Within ML-DFT-HSE06, C14H19ClO [P2_1/m] is found to have a high-frequency dielectric constant of 2.65.
amorphous germanium-antimony-tellurium-selenium (39 at.% Ge, 7 at.% Sb, 23 at.% Te and 31 at.% Se) was studied in ML-r2SCAN+rVV10 (remark: a learned potential made the glass), where its Young's modulus equals 25.5 GPa.
a-B17.4Si12Zr6.9O63.8 was studied in ML-r2SCAN with HSE06's shift (remark: a learned potential made the glass; this method failed a lab check), where its estimated E_Tauc equals 5.98 eV.
Cs2GeS4 [C2/m] was studied in ML-r2SCAN+rVV10, where its hole mass equals 2.34 m0.
CaY6Co7C7 [P4_2/mmc] was studied in ML-DFT-r2SCAN, where its modulus of elasticity in shear equals 62 GPa.
trigonal BaMg2Bi2(0001) covered by cubic strontium oxide (100) was studied in ML-r2SCAN+rVV10 (remark: this method failed a lab check), where its work of separation equals 0.86 J m⁻².
monolayer HfSe2 on Co(0001) was studied in ML-r2SCAN+rVV10, where its rigid work of separation equals 1.03 J m⁻².
Within ML-DFT-r2SCAN, GdVB4 [P6/mmm] is found to have an estimated E_g of 0.00 eV.
GaP0.375Sb0.625/Al0.3125Ga0.6875As0.875P0.125, (001) orientation, at the in-plane lattice constant of InP was studied in ML-HSE06 + spin-orbit coupling (remark: this method failed a lab check), where its VBO (GaSb0.625P0.375 − Al0.3125Ga0.6875As0.875P0.125) equals 0.37 eV.
Within ML-r2SCAN+rVV10, a-Si26.5La10.3Zr2.8O33.9N26.6 (remark: a learned potential made the glass) is found to have a gravimetric density of 4.15 g/cm³.
Within ML-r2SCAN+rVV10, bilayer Lu2SeS2 (remark: this method failed a lab check) is found to have a work of separation of 0.294 J m⁻².
Within ML-DFT-r2SCAN, Hf3Si deposited on a-HfSiO4 (remark: a learned potential made the glass; this method failed a lab check) is found to have a metal gate effective work function of 3.90 eV.
N8H11BO4 [P-1] was studied in ML-r2SCAN+rVV10, where its m_e* equals 8.2 m0.
CaMg2F8 [I422] was studied in ML-DFT-r2SCAN, where its high-frequency dielectric constant equals 2.26.
P-3m1 MgI2(0001) on F-43m SiC(110) was studied in ML-r2SCAN+rVV10 with HSE06 band edges, where its VBO (MgI2 − SiC) equals -0.46 eV.
Within ML-DFT-r2SCAN, a dilute Mg solute in bcc cobalt is found to have a solution energy referenced to the solute's elemental chemical potential of 0.67 eV.